A fitted model's guesses for possibly hypothetical materials (not first-principles results).

Task: estimate the ML-r2SCAN meta-GGA result for rhombohedral LaAl₉Bi₂Sb₇Te in R3m (temperature: 300).
Answer: r2SCAN-BTE orientationally averaged lattice thermal conductivity at 300 K in the isotopically pure limit 11.5 W m⁻¹ K⁻¹